BeTe (P6₃mc, No. 186), antimony incorporated on the tellurium sublattice (SbTe) by an ML model of the study of a defect (r2SCAN, against HSE06's band edges) (remark: further charges may be stable) -> ΔH_f of the defect at E_F = E_VBM + E_g/2 in its most favorable growth limit 0.13 eV
Mg₃BeTe₄ (I4̄2m, No. 121), beryllium self-interstitial (Beᵢ), growth conditions most conducive to defect formation by ML-r2SCAN+rVV10 with HSE06 band edges (remark: further charges may be stable) -> formation energy with the Fermi level at midgap 2.35 eV
SmInO₃ (Pnma, No. 62), interstitial bromine (Brᵢ) by an ML model of the study of a defect (r2SCAN, against HSE06's band edges) (remark: further charges may be stable) -> ΔH_f of the defect at E_F = E_VBM + E_g/2 in its most favorable growth limit 6.73 eV
TeS (P1, No. 1), tin incorporated on the sulfur sublattice (SnS), growth conditions most conducive to defect formation by ML-r2SCAN+rVV10 with HSE06 band edges (remark: further charges may be stable) -> formation energy with the Fermi level at midgap 1.63 eV
YCl₃ (P3̄c1, No. 165), chlorine self-interstitial (Clᵢ), growth conditions most conducive to defect formation by ML-r2SCAN with HSE06 band edges (remark: further charges may be stable) -> formation energy with the Fermi level at midgap 0.89 eV
Cu2GaBS4 (I-4), Ni on Ga's site, in the growth that favours it most by ML-r2SCAN with HSE06 band edges (remark: further charges may be stable) -> formation energy with the Fermi level at midgap -0.17 eV
Bi₂Se₂Te (Pnma, No. 62), antisite selenium on the bismuth sublattice (SeBi), growth conditions most conducive to defect formation by ML-r2SCAN+rVV10 with HSE06 band edges (remark: further charges may be stable) -> formation energy with the Fermi level at midgap 0.97 eV
Ca₂HgZnSe₄ (I4̄2m, No. 121), antisite zinc on the calcium sublattice (ZnCa), growth conditions most conducive to defect formation by ML-r2SCAN+rVV10 with HSE06 band edges (remark: further charges may be stable) -> formation energy with the Fermi level at midgap 0.10 eV